Surrogate-model predictions for materials that may not exist (not simulated directly)

We ran ML-HSE06 + spin-orbit coupling on Hg0.375Cd0.625Se0.5625Te0.4375/Ga0.5In0.5As, pseudomorphic on AlAs0.5625Sb0.4375(001) (remark: this method failed a lab check) and found that its conduction band discontinuity ΔE_c (positive if higher in the second layer) is 0.2 eV. When intermetallic Ta4Co8Ga3Al in Pm-3m is calculated with ML-r2SCAN meta-GGA, the G is 110 GPa.